orthorhombic Y3FeNi8 in Cmmm; ML-r2SCAN meta-GGA; ωp: 2.8 eV
interface of Al0.875Ga0.125As0.8125P0.1875 with AlxGa1−xAs (x = 0.6875) (substrate: GaAs(001)); ML-HSE06+SOC (remark: this method failed a lab check); conduction band offset Ec(Al0.6875Ga0.3125As) − Ec(Al0.875Ga0.125As0.8125P0.1875): 0.2 eV
orthorhombic magnesium selenate (MgSeO4) in Pnma, Li_Mg; ML-HSE06 hybrid DFT (remark: further charges may be stable); charge-state transition level (0/-1) referenced to the VBM: 1.0 eV
BaS(100) (Fm-3m) on a SrCN2(01-12) (R-3m) substrate; ML-r2SCAN+rVV10 (remark: this method failed a lab check); ideal work of separation: 0.5 J/m²
CdTe(001)–YSe interface; ML-r2SCAN with HSE06 band edges (remark: this method failed a lab check); barrier height ΦBn: 0.3 eV
orthorhombic yttrium orthovanadate (YVO4) in Cmcm, Co_Y; ML-HSE06 hybrid DFT (remark: further charges may be stable); charge-state transition level (0/-1) referenced to the VBM: 2.0 eV
monoclinic lutetium tantalate (LuTaO4) in P2/c, Ca_Lu, in the growth that favours it most; ML-r2SCAN with HSE06 band edges (remark: further charges may be stable); formation energy (EF = Eg/2): -0.1 eV
rhombohedral AgCuY2O4 in R3, (11-20) surface; ML-r2SCAN+rVV10; ionization potential (IP): 4.3 eV
tetragonal La3As2O7Cl in P4_2/mnm, neutral V_O, O-rich; ML-r2SCAN meta-GGA; formation enthalpy: 4.1 eV
4H-SiC with an a-TaO1.52N0.65 overlayer; ML-r2SCAN with hybrid band edges (remark: a learned potential made the glass; this method failed a lab check); conduction-edge offset (barrier for electrons): -0.3 eV
triclinic ordered Al0.5Ga0.5CuBS3 in P-1; ML-r2SCAN meta-GGA; ε(0): 8
YNb2C2 in Fddd; ML-r2SCAN meta-GGA; G: 92 GPa